Estimates for ideal, clean interfaces

| Formula | Method | Remark | Work of separation [J/m²] |
|---|---|---|---|
| P3121 GaPO4(0001) on P63/mmc MoTe2(0001) | ML-estimated r²SCAN+rVV10 | - | 0.3 |
| Cu2HgGeS4(001) (I-42m) deposited on indium sulfide (001) (I4_1/amd) | ML-estimated r²SCAN+rVV10 | - | 0.6 |
| lead fluoride (110) (Fm-3m) deposited on magnesium molybdate (110) (C2/m) | ML-estimated r²SCAN+rVV10 | - | 0.4 |
| copper(001)/lithium fluoride (110) interface | ML-estimated r²SCAN+rVV10 | this method failed a lab check: a work of adhesion's change between two substrates | 0.6 |
| palladium(100) (Fm-3m) deposited on Zr9S2(001) (I4_1/amd) | ML-estimated r²SCAN+rVV10 | - | 5 |
| zinc sulfide (10-10) (P6_3mc) deposited on SrZn2As2(0001) (P-3m1) | ML-estimated r²SCAN+rVV10 | - | 0.6 |
| Fe3Al2Si4(010) (Cmcm) deposited on magnesium titanate (01-12) (R-3) | ML-estimated r²SCAN+rVV10 | this method failed a lab check: work of separation | 1.7 |
| ditantalum nitride (11-2-1) (P-31m) deposited on ruthenium(0001) (P6_3/mmc) | ML-estimated r²SCAN+rVV10 | - | 4.9 |
| Fm-3m Cu(110) on Pm-3m HoTl(100) | ML-estimated r²SCAN+rVV10 | - | 3.3 |
| P63/mmc Hf2S(0001) on F-43m BeSe(110) | ML-estimated r²SCAN+rVV10 | this method failed a lab check: work of separation | 2 |
| TiAlN2(001) (P4/mmm) [rock salt (100)] deposited on dicobalt boride (211) (I4/mcm) | ML-estimated r²SCAN+rVV10 | - | 3 |
| AuSn(10-10) (P6_3/mmc) deposited on neodymium(0001) (P6_3/mmc) | ML-estimated r²SCAN+rVV10 | - | 2.4 |
| zinc germanium nitride (010) (Pna2_1) deposited on magnesium indium sulfide (100) (Fd-3m) | ML-estimated r²SCAN+rVV10 | - | 1.3 |
| P21/m NbSe3(001) on Fm-3m ScS(100) | ML-estimated r²SCAN+rVV10 | - | 1.1 |
| P21/m HfSe3(001) on Ia-3 Ho2O3(110) | ML-estimated r²SCAN+rVV10 | - | 0.5 |
| copper dialuminide (211) (I4/mcm) deposited on Ta2GaC(0001) (P6_3/mmc) | ML-estimated r²SCAN+rVV10 | - | 4.1 |
| manganese aluminum (001) (P4/mmm) deposited on strontium molybdate (101) (I4_1/a) | ML-estimated r²SCAN+rVV10 | this method failed a lab check: work of separation | 0.7 |
| copper diselenide (010) (Pnnm) deposited on CaSnF6(11-20) (R-3) | ML-estimated r²SCAN+rVV10 | this method failed a lab check: work of separation | 0.3 |
| ScRh3(110) (Pm-3m) deposited on tantalum triselenide (001) (P2_1/m) | ML-estimated r²SCAN+rVV10 | - | 2.2 |
| zirconium diboride (0001) (P6/mmm) deposited on nickel diantimonide (010) (Pnnm) | ML-estimated r²SCAN+rVV10 | - | 2.6 |
| manganese bismuth (10-10) (P6_3/mmc) deposited on BaNbO3(110) (Pm-3m) | ML-estimated r²SCAN+rVV10 | - | 1.1 |
| iron platinum (001) (P4/mmm) deposited on VTc(111) (Pm-3m) | ML-estimated r²SCAN+rVV10 | - | 4.8 |
| Pbcn FeAl3Si2(100) on Pm-3m MgPd(100) | ML-estimated r²SCAN+rVV10 | - | 3.6 |
| P63/mmc Ti2AlC(0001) on R-3m TlBiTe2(01-12) | ML-estimated r²SCAN+rVV10 | this method failed a lab check: work of separation | 2.7 |